Approximate values from a learned model:

According to ML-DD-RSH-CAM, Sn on the In site in LiInMo₃O₈ in P3m1 (remark: further charges may be stable) has a donor level (+1/0) above Ev of 2.6 eV. At the ML-DD-RSH-CAM level, F on O's site in Sr(NO3)2 in Pa-3 (remark: further charges may be stable) shows a donor level (+1/0) above Ev of 3.8 eV. According to ML-HSE06, interstitial Se in Ca₃Al₂Hg₃PbSe₁₀ in Cm (remark: further charges may be stable) has a donor level (+1/0) above Ev of 0.4 eV. According to ML-HSE06, V on Ge's site in LaGeBO5 in P31 (remark: further charges may be stable) has a donor level (+1/0) above Ev of 2.8 eV. At the ML-HSE06 level, Cl on the O site in CuCa₇O₈ in P3m1 (remark: further charges may be stable) shows a donor level (+1/0) above Ev of 2.2 eV. According to ML-r²SCAN with HSE06 band edges, Sc on Fe's site in Fe2Ge in Fm-3m (remark: further charges may be stable) has a donor level (+1/0) above Ev of 0.8 eV. At the ML-PBE0 level, Fe on the Sc site in ScAl₇O₁₂ in R3c (remark: further charges may be stable) shows a donor level (+1/0) above Ev of 1.0 eV. At the ML-DD-RSH-CAM level, Zr on the La site in La₃CuSnSe₇ in P6₃ (remark: further charges may be stable) shows a donor level (+1/0) above Ev of 1.9 eV.